Learned estimates of DFT results for possibly hypothetical materials (not simulated directly)

- amorphous 25.8Al2O3-46.5SiO2-27.7SrO (mol%): ML-HSE06 (remark: a learned potential made the glass) estimated bandgap energy with band tails included 5.40 eV
- LuNbS4 [P2/c], Lu on Nb's site: ML-HSE06 (remark: further charges may be stable) (-/0) thermodynamic transition level above the valence band edge 0.28 eV
- SrxPb1−xSnO3 (x = 0.5)/BiScO3 heterostructure, pseudomorphic on LaScO3(001): an ML model of a dielectric-dependent hybrid with spin–orbit coupling (remark: this method failed a lab check) barrier height for electrons going from Sr0.5Pb0.5SnO3 to BiScO3 0.46 eV
- In0.875Ga0.125As/Al0.375Ga0.625As on GaAs(001): ML-HSE06 with spin–orbit coupling (remark: this method failed a lab check) barrier height for holes going from In0.875Ga0.125As to Al0.375Ga0.625As 0.51 eV
- Hg2H4N12 [P21/c]: ML-r2SCAN+rVV10 valence-band hole effective mass 2.84 m₀
- SrGe7P12 [R-3]: ML-GW (G0W0@r2SCAN) estimated band gap 1.72 eV
- amorphous Ge7Sb80S13: ML-r2SCAN+rVV10 (remark: a learned potential made the glass) tensile modulus 30.8 GPa
- monolayer Sb2Te3 on Sn(101): ML-r2SCAN+rVV10 with HSE06 band edges (remark: this method failed a lab check) barrier height Φ_Bn -0.15 eV
- MgB9C [R-3m], (10-11) surface, from the bulk band edges: ML-HSE06 VBM depth below vacuum 5.50 eV
- Cs2NaAgTe2 [Ibam]: ML-r2SCAN+rVV10 average electron effective mass 0.236 m₀
- Ag7H13C18N8O18 [P-4]: ML-HSE06 static dielectric constant ε_0 6.43
- ScPd3Ge2 [P1]: ML-LDA bulk modulus 155 GPa
- InAlAs2 channel with an a-BeO dielectric: ML-r2SCAN with hybrid band edges (remark: a learned potential made the glass; this method failed a lab check) electron barrier height 3.18 eV
- Eu2UO6 [P-31m], (10-11) surface: an ML model of the study of adsorption in HSE06+D4 (starting from r2SCAN's structures) adsorption energy E_ads of CH3 calculated using HSE06 with the D4 dispersion correction 0.40 eV
- Ca12MgZn2S5O10 [P2_1/m], 300 K: ML-r2SCAN+rVV10 κ_lat without phonon-isotope scattering 4.0 W/mK
- KAg3B4WO11 [C2/m]: ML-r2SCAN average electron effective mass 1.53 m₀
- CuBS2(110) covered by cubic GeTe(110): ML-r2SCAN+rVV10 with HSE06 band edges barrier height for holes going from GeTe to CuBS2 1.26 eV
- film of Ti(0001) on Pb-terminated PbTiO3(100): ML-r2SCAN+rVV10 with HSE06 band edges barrier height Φ_Bn 0.53 eV
- CaS [Fm-3m], N on S's site: ML-HSE06 (remark: further charges may be stable) (-/0) thermodynamic transition level above the valence band edge 1.40 eV
- HfRu(100) contact to SiGe(110): ML-r2SCAN+rVV10 with HSE06 band edges (remark: this method failed a lab check) barrier height Φ_Bn 0.79 eV
- In4Sn3O12(001)/Y4C3(110) (I-43d) junction, fit 2: ML-r2SCAN+rVV10 (remark: this method failed a lab check) W_sep 3.42 J m-2
- Pt [Fm-3m], dilute W solute: ML-r2SCAN solution energy relative to the elemental solute -1.91 eV
- Mg3Al2Ga2Ni3O12 [I4/mmm]: ML-HSE06 (remark: without LO-TO splitting) maximum zone-center phonon frequency (no LO-TO splitting) 771 cm⁻¹
- Li8Ag2Ge3C3N6 [Pna21]: ML-r2SCAN and r2SCAN+rVV10 clamped-ion dielectric permittivity ε(∞) 5.00
- CaBiS2F [P4/nmm], interstitial H (H(i)): an ML model of the study of a defect (r2SCAN+rVV10, against HSE06's band edges) (remark: further charges may be stable) defect formation enthalpy at mid-gap E_F under the growth conditions most favourable to the defect 0.50 eV
- FePd(100)/Ti2O(0001) junction, fit 2: ML-r2SCAN+rVV10 (remark: this method failed a lab check) W_sep 4.65 J m-2
- BaGeF6(01-12) covered by BaO(100), fit 2: ML-r2SCAN+rVV10 with HSE06 band edges barrier height for holes going from BaO to BaGeF6 5.79 eV
- Hf3Sn/a-Al2O3: ML-r2SCAN (remark: a learned potential made the glass) unrelaxed work of adhesion 1.91 J m-2
- β-Al0.75In0.5Ga0.75O3/β-Al0.25In0.5Ga1.25O3 heterostructure, pseudomorphic on β-Ga2O3(−201): an ML model of a dielectric-dependent hybrid with spin–orbit coupling (remark: this method failed a lab check) barrier height for holes going from β-Al0.75In0.5Ga0.75O3 to β-Al0.25In0.5Ga1.25O3 -0.09 eV
- Pd2MnIn [Fm-3m], neutral In vacancy (VIn), indium chemical potential at its upper limit: ML-r2SCAN formation enthalpy 2.29 eV
- AcPt2In4 [Pnma]: ML-PBEsol, from the Fermi surface average plasma frequency ω_p 3.67 eV
- (111) Si3O4 surface [C222], from the bulk band edges: ML-HSE06 VBM depth below vacuum 5.97 eV